# Properties predicted by machine learning for real and hypothetical materials

| formula | symmetry | case | method | remark | ionization potential (IP) [eV] |
|---|---|---|---|---|---|
| PbLa2Se4 | Pnma | (100) face | ML-r2SCAN | - | 5.29 |
| KZrPa2O3N3 | C2/m | (001) surface | ML-r2SCAN+rVV10 | - | 1.85 |
| NaPrSnS3 | P3m1 | (10-11) face | ML-r2SCAN | 4f levels left out | 4.61 |
| Ca2Y6O11 | P21/c | (001) face | ML-r2SCAN | - | 5.46 |
| TlAgPuS3 | Cmcm | (010) face | ML-r2SCAN+rVV10 | - | 4.61 |
| Sr2(O2)2·H2O | Fmm2 | (011) face | ML-r2SCAN | - | 4.68 |
| K2SbAs | P21/c | (100) face | ML-r2SCAN+rVV10 | - | 2.56 |
| Mg3ScN3 | P-31m | (11-23) face | ML-r2SCAN | - | 3.53 |
| LiBaYTe3 | Cmcm | (170) surface | ML-r2SCAN | - | 4.78 |
| Li6Hf3Sc6In2O21 | Cmc21 | (010) face | ML-r2SCAN+U | - | 6.34 |
| K6CdBi2Sb2P4S6 | P-42m | (001) face | ML-r2SCAN+rVV10 | - | 3.16 |
| Ca4As2O | I-42d | (101) face | ML-r2SCAN | - | 3.22 |
| KPrCl4 | I41/a | (101) face | ML-r2SCAN+rVV10 | 4f levels left out | 7.30 |
| MgBeS2 | I-42d | (110) face | ML-r2SCAN | - | 6.63 |
| Na2TiGe3O9 | P63/m | (10-11) face | ML-r2SCAN | - | 6.43 |
| cation-ordered rock salt Li3NbO4 | - | (100) face | ML-r2SCAN | - | 6.25 |